Learned estimates of DFT results.

a-Ta-Hf-O (cation ratio Ta:Hf = 90:10) was studied in ML-r²SCAN with HSE06's shift (remark: a learned potential made the glass; this method failed a lab check), where its predicted Tauc gap energy ET equals 4.7 eV. a-Ge-Te-As (32 at.% Te and 11 at.% As, balance Ge) was studied in ML-r²SCAN with HSE06's shift (remark: a learned potential made the glass; this method failed a lab check), where its predicted Tauc gap energy ET equals 0.3 eV. amorphous Zr43Ge42Ni15 oxide was studied in ML-r²SCAN with HSE06's shift (remark: a learned potential made the glass; this method failed a lab check), where its predicted Tauc gap energy ET equals 5.0 eV. a-Si30.5Y6.7O46.5N16.3 was studied in ML-r²SCAN with HSE06's shift (remark: a learned potential made the glass; this method failed a lab check), where its predicted Tauc gap energy ET equals 5.2 eV. amorphous Si56Ga44 oxynitride with 44% N was studied in ML-r²SCAN with HSE06's shift (remark: a learned potential made the glass; this method failed a lab check), where its predicted Tauc gap energy ET equals 4.1 eV. Within ML-r²SCAN with HSE06's shift, amorphous Ge17Ga7Sb76 (remark: a learned potential made the glass; this method failed a lab check) is found to have a predicted Tauc gap energy ET of 0.3 eV. Within ML-r²SCAN with HSE06's shift, a-Si20Al17.7O53.5N8.7 (remark: a learned potential made the glass; this method failed a lab check) is found to have a predicted Tauc gap energy ET of 5.8 eV. Within ML-r²SCAN with HSE06's shift, a-Ba-La-Al-O (cation ratio Ba:La:Al = 47:38:15) (remark: a learned potential made the glass; this method failed a lab check) is found to have a predicted Tauc gap energy ET of 4.4 eV. Within ML-r²SCAN with HSE06's shift, a-B-Ca-Zr-Al-O (cation ratio B:Ca:Zr:Al = 55:19:14:12) (remark: a learned potential made the glass; this method failed a lab check) is found to have a predicted Tauc gap energy ET of 5.9 eV. Within ML-r²SCAN with HSE06's shift, amorphous B65Si27Zn8 oxide (remark: a learned potential made the glass; this method failed a lab check) is found to have a predicted Tauc gap energy ET of 6.9 eV. Within ML-r²SCAN with HSE06's shift, a-W-Ti-O (cation ratio W:Ti = 92:8) (remark: a learned potential made the glass; this method failed a lab check) is found to have a predicted Tauc gap energy ET of 3.9 eV. Within ML-r²SCAN with HSE06's shift, a-La-Ti-In-O (cation ratio La:Ti:In = 52:31:17) (remark: a learned potential made the glass; this method failed a lab check) is found to have a predicted Tauc gap energy ET of 4.6 eV.